Estimated by a model fitted to DFT

[ML-predicted HSE06] wurtzite GaN, substitutional Ga on the N site immediately neighbouring the Na_Ga substitutional defect (remark: shallow levels aren't counted): -1/-2 level, VBM-referenced = 3.11 eV
[ML-estimated HSE06] HfZrO4 [Pc], P on O's site next to Y on Hf's site, an ordered alloy (remark: shallow levels aren't counted): +2/0 charge-state transition energy above the VBM = 2.65 eV
[ML-predicted HSE06] monoclinic ZrO2, Cu atom at an interstitial site beside a Ti_Zr substitution (remark: shallow levels aren't counted): transition level above valence band (0/-1) = 4.76 eV
[surrogate HSE06] beta-Ga2O3 [C2/m], extra, interstitial Ga atom beside Sb replacing a Ga atom (remark: shallow levels aren't counted): thermodynamic +3/+1 level above the valence band = 3.53 eV
[ML-HSE06] monoclinic HfO2, Cd on Hf's site next to interstitial F (remark: shallow levels aren't counted): transition level above valence band (-1/-3) = 1.92 eV
[surrogate HSE06] bixbyite In2O3, nearest-neighbour configuration of W on the In sublattice and an extra Mn atom between lattice sites: Fermi-level-dependent binding energy at the host's own trapped hole's level = -3.64 eV
[surrogate HSE06] CuAu-I ordered InGaAs2 [P-4m2], one Al atom in place of a host Ga atom directly beside a single C atom replacing As, an ordered alloy: neutral binding energy = 0.08 eV
[surrogate HSE06 hybrid DFT] diamond cubic silicon, interstitial vanadium atom complexed with a Bi substitutional: binding energy (positive if they attract) (Bi_Si(+1) + vanadium_i(0) → Bi_Si–vanadium_i(+1)) = 0.25 eV
[ML-HSE06] fluorite CeO2, Y substituting for Ce with substitutional Se on the O site as its nearest neighbour (remark: shallow levels aren't counted): transition level for +7/+5 relative to the VBM = 0.43 eV
[ML-predicted HSE06] diamond, Cu substituting for C paired with a C_i interstitial: binding energy (positive if they attract) (Cu_C(+1) + C_i(+1) → Cu_C–C_i(+2)) = 5.81 eV
[ML-predicted HSE06] wurtzite AlN [P63mc], complex of substitutional As on the N sublattice and a Mg atom occupying an Al site (remark: shallow levels aren't counted): transition level above valence band (0/-1) = 2.27 eV
[ML-HSE06] 2H-MoS2, strontium in place of one molybdenum atom next to interstitial nickel (remark: shallow levels aren't counted): transition level above valence band (0/-1) = 0.45 eV
[ML-predicted HSE06] 4H-SiC, complex of Sn at a site normally held by C and one Sc atom in place of a host Si atom at nearest-neighbour separation: energy gain upon Sc_Si(-1) + Sn_C(0) → Sc_Si–Sn_C(-1) = 0.02 eV
[ML-HSE06] rhombohedral LaAlO3 [R-3c], Ga-on-La substitution adjacent to Re substituting for Al (remark: shallow levels aren't counted): ε(-1/-2) referenced to the valence band edge = 4.51 eV
[ML-estimated HSE06] α-Al2O3 [R-3c], Ge on Al's site next to P on O's site (remark: shallow levels aren't counted): position of the +1/0 level above the VBM = 2.76 eV
[surrogate HSE06] crystalline InGaZnO4, with Ga and Zn ordered in rows, nearest-neighbour configuration of the Na-on-In substitution and the O vacancy: binding energy (positive if they attract) (Fermi level at mid-gap) = 1.68 eV
[estimated HSE06] romarchite (SnO), complex of P in place of one Sn atom and Sb at a Sn site: E_B (neutral) = 0.66 eV
[ML-HSE06] Si2N2O [Cmc21], Na_Si-Zn_Si complex (remark: shallow levels aren't counted): ε(0/-1) − E_V = 1.6 eV
[ML-HSE06] β-Si3N4 [P63/m], one Ge atom in place of a host Si atom next to Fe on the Si sublattice: pair binding energy (Fe_Si(-2) + Ge_Si(-2) → Fe_Si–Ge_Si(-4)) = -1.4 eV
[estimated HSE06] α-quartz SiO2 [P3221], Si on O's site next to interstitial Fe (remark: shallow levels aren't counted): E(+4/+3) − E_VBM = 0.41 eV
[ML-HSE06] zinc-blende GaP, Zn on Ga's site next to Zn on Ga's site (remark: shallow levels aren't counted): ε(0/-1) above the valence band maximum = 0.06 eV
[ML-estimated HSE06] zinc-blende InP, substitutional molybdenum on the indium sublattice paired with an extra, interstitial manganese atom: complex binding energy, Mo_In(+1) + Mn_i(0) → Mo_In–Mn_i(+1) = 0.68 eV
[ML-HSE06] rutile GeO2 [P42/mnm], F on the O site paired with Y in place of one Ge atom (remark: shallow levels aren't counted): ε(+1/0) referenced to the valence band edge = 0.33 eV
[estimated HSE06] bulk hexagonal BN, La on B's site next to interstitial N: pair binding energy at total charge 0 = 2.04 eV
[ML-estimated r2SCAN] zinc-blende ZnTe, -3 state of Fe_Zn + V_Zn complex: diffusion barrier = 1.22 eV
[estimated r2SCAN] Al [Fm-3m], Ba(Al) diffusing via V(Al), fcc: long-range migration barrier = 1.68 eV
[ML-predicted HSE06] rutile SnO2 [P42/mnm], substitutional N on the O site and Ti occupying one Sn site side by side: binding energy of the 0 complex = -0.06 eV
[ML-estimated HSE06] cubic Sc2O3 [Ia-3], Zr on Sc's site next to interstitial H (remark: shallow levels aren't counted): ε(+2/0) above the valence band maximum = 3.4 eV